formula & symmetry & functional & vibrational free energy at 600 K [meV atom⁻¹] \\
\hline
Zn2BeCaS4 & I-42m, tetragonal & ML-r²SCAN+rVV10 & -108 \\
Be37Si5P26 & C222, orthorhombic & ML-DFT-r2SCAN & -17 \\
BiTlPo2 & R-3m, rhombohedral & ML-r²SCAN+rVV10 & -309 \\
Tb2OTe2 & P21/c, monoclinic & ML-DFT-r2SCAN & -181 \\
IrSrBa3O6 & R-3c, rhombohedral & ML-DFT-r2SCAN & -107 \\
Tl2GeTeO6 & R3 & ML-r²SCAN+rVV10 & -83 \\
Na3Sb & Pmmn, orthorhombic & ML-DFT-r2SCAN & -206 \\
YbEr2Se4 & Pnma, orthorhombic & ML-r²SCAN+rVV10 & -205 \\